# ML estimates for materials that may not exist (not simulated directly)

When the Si0.25Ge0.6875Sn0.0625–Si0.84375Ge0.15625 heterointerface, strained to Si0.71875Ge0.28125 (001) is calculated with ML-HSE06 + spin-orbit coupling (remark: this method failed a lab check), the valence band discontinuity ΔEv (positive if higher in the first layer) is 0.72 eV.
When the (10-10) surface of WMo2N3 [P63mc] is calculated with ML-r²SCAN, the surface energy γ is 2.64 J/m2.
When CaMn3V4O12 [C2/m] is calculated with ML-r2SCAN+U (remark: without LO-TO splitting), the top zone-centre optical mode is 691 cm^-1.
When GaP(100) with a KN3(112) overlayer is calculated with ML-r2SCAN+rVV10 with HSE06 band edges, the valence band discontinuity ΔEv (positive if higher in the film) is -2.27 eV.
When the amorphous Ti0.6Hf0.4O1.45N0.36/monolayer MoSe2 interface is calculated with ML-r2SCAN with hybrid band edges (remark: a learned potential made the glass; this method failed a lab check), the conduction band discontinuity ΔEc (positive if higher in the insulator) is 0.44 eV.
When Pd(111) bonded to LaPO4(001) is calculated with ML-r2SCAN+rVV10 with HSE06 band edges, the Schottky barrier Φn is 3.96 eV.
When a nickel-for-selenium substitution in ordered SiSe0.0625S1.9375 [C2, No. 5] is calculated with ML-DD-RSH-CAM (remark: further charges may be stable), the acceptor ionization energy (0/-1) is 2.92 eV.
We ran ML-r2SCAN+rVV10 on the (131) surface of HfTiIrNiSi2 [Cm] and found that its workfunction is 4.50 eV.
We ran ML-r²SCAN on Sc2Sn2O5 [C2/c, No. 15] and found that its static εr is 19.6.
We ran ML-r²SCAN on a neutral Ag vacancy in SrAgAl4 [Cmcm] (Ag-rich) and found that its ΔEf is 1.13 eV.
When C6H18N2O6S2Zn [C2/c, No. 15] is calculated with ML-r2SCAN+rVV10, the G is 8.3 GPa.
When Mn3Cu7I [P3m1, No. 156] is calculated with ML-HSE, the predicted energy gap is 0.00 eV.